Properties predicted by machine learning (not simulated directly)

monoclinic Ga2Hg2SrN4 (space group Cm) / ML-r2SCAN / universal anisotropy index 1.1